# Estimates from a network trained on simulations for known or invented materials (not calculations)

crystal; symmetry; case; functional; remark; result
BaP₂AtClF₆; P4₁, tetragonal; -; ML-r2SCAN+rVV10; -; mean electron mass 2.9 m_e
Zr₄MoF₂₂; P1, triclinic; -; ML-r2SCAN+rVV10; -; predicted band gap 3.24 eV
Y₃₅Tm₅Si₁₆; P1̄, triclinic; -; ML-r2SCAN meta-GGA; -; bulk modulus 62 GPa
amorphous Ti80Y20 oxide; -; -; ML-r2SCAN+rVV10; a learned potential made the glass; density 4.25 g/cm³
In₀.₁₈₇₅Al₀.₁₈₇₅Ga₀.₆₂₅N/Ga₀.₆₂₅Al₀.₃₇₅N heterojunction, strained to GaN (0001); -; -; ML-HSE06 + SOC; this method failed a lab check; hole barrier from the first layer into the second 0.33 eV
SrGa₂Ti₂O₈; P2₁/c, monoclinic; Ga_Sr center, in the growth regime where the defect forms most readily; ML-r2SCAN with HSE06 band edges; further charges may be stable; formation energy with Fermi level in mid gap 2.50 eV
amorphous La-Si-O (cation ratio La:Si = 74:26); -; -; ML-r2SCAN with HSE06's shift; "a learned potential made the glass; this method failed a lab check"; predicted Tauc gap 5.48 eV
amorphous Mo60Ta29Si11 oxide; -; -; ML-r2SCAN+rVV10; a learned potential made the glass; density 5.13 g/cm³
Cd(0001) on top of Ca-terminated CaZrO₃(010); -; -; ML-r2SCAN+rVV10; this method failed a lab check; work of separation 0.68 J/m²
Mn₃Co₉BiS₃ (010); Cm, monoclinic; -; ML-r2SCAN meta-GGA; -; surface energy 0.90 J/m2
RbCuS4; P212121; at 300 K; ML-r2SCAN+rVV10; -; isotopically pure lattice thermal conductivity 0.79 W/(m K)
KLi₅Sr₃O₆; P2₁/m, monoclinic; -; ML-r2SCAN+rVV10; -; predicted band gap 4.35 eV
YGa₆ contact to β-Ga₂O₃(100); -; -; ML-r2SCAN meta-GGA; -; interface energy -0.48 J/m²
KNbO₃/SrHfO₃ heterojunction, strained to BaTiO₃ (001); -; -; an ML model of a dielectric-dependent hybrid + SOC; this method failed a lab check; electron barrier from the first layer into the second 3.06 eV
tetragonal CuAgH10C8N4; P4mm; nitrogen antisite on the silver site; ML-DD-RSH-CAM; further charges may be stable; transition level above valence band (0/-1) 4.57 eV
La2O3; P-3m1; C on O's site; ML-r2SCAN meta-GGA; further charges may be stable; transition level above valence band (0/-1) 2.87 eV
La; P63/mmc; dilute In solute; ML-r2SCAN meta-GGA; -; heat of solution from its element -1.21 eV
CuVO₃; R3̄, rhombohedral; Hᵢ center; ML-HSE06 hybrid DFT; further charges may be stable; transition level above valence band (+1/0) 0.67 eV
GaNi on a ZrO₂ substrate, with 4.5 interfacial O atoms per nm²; -; -; ML-r2SCAN meta-GGA; "a learned potential made the glass; this method failed a lab check"; effective work function 4.60 eV
CaLuYO₄; Pnma, orthorhombic; -; ML-r2SCAN+U; without LO-TO splitting; top optical phonon 639 cm-1
Ni alloyed with Ti (T = 850 K); -; -; ML-r2SCAN meta-GGA; -; free energy of segregation to grain boundaries -0.38 eV
Pt₃Ag on a HfO₂ substrate; -; -; ML-r2SCAN meta-GGA; a learned potential made the glass; unrelaxed work of separation 1.28 J/m²
amorphous aluminum-indium-arsenic-sulfur (15 at.% Al, 7 at.% In, 7 at.% As and 71 at.% S); -; -; ML-r2SCAN meta-GGA; a learned potential made the glass; static dielectric constant 8.6
SCuFeF7; Cc; -; ML-r2SCAN+U; without LO-TO splitting; top optical phonon 804 cm-1